KCoIrS₃ (P2₁/m), N atom occupying a S lattice site
functional: an ML model of the study of a defect (r²SCAN+rVV10, against HSE06's band edges)
remark: further charges may be stable
ΔEf of the defect at midgap under optimal growth conditions for its formation: 2.3 eV

Li₂CO₃ (lithium carbonate) (C2/c), Cl atom occupying an O lattice site, in the growth environment that most promotes this defect
functional: ML-r²SCAN with HSE06 band edges
remark: further charges may be stable
formation energy (EF = Eg/2): 3.2 eV

In₂GaN₃ (Cm), Si atom occupying a N lattice site
functional: an ML model of the study of a defect (r²SCAN, against HSE06's band edges)
remark: further charges may be stable
ΔEf of the defect at midgap under optimal growth conditions for its formation: 4.6 eV

MoTeS (P6₃mc), S-on-Te antisite defect, in the growth environment that most promotes this defect
functional: ML-r²SCAN+rVV10 with HSE06 band edges
remark: further charges may be stable
formation energy (EF = Eg/2): -0.1 eV

KZn2(BO3)Cl2 (R32), Be on B's site, in the growth that favours it most
functional: ML-r²SCAN with HSE06 band edges
remark: further charges may be stable
formation energy (EF = Eg/2): 1.5 eV

InScS₃ (P3̄1c), interstitial H atom
functional: an ML model of the study of a defect (r²SCAN, against HSE06's band edges)
remark: further charges may be stable
ΔEf of the defect at midgap under optimal growth conditions for its formation: 0.9 eV

β-lithium aluminium hydride, interstitial Cu atom, in the growth environment that most promotes this defect
functional: ML-r²SCAN with HSE06 band edges
remark: further charges may be stable
formation energy (EF = Eg/2): 1.3 eV

AgAuAl₂S₄ (P1), Ir atom occupying an Al lattice site, in the growth environment that most promotes this defect
functional: ML-r²SCAN with HSE06 band edges
remark: further charges may be stable
formation energy (EF = Eg/2): 2.2 eV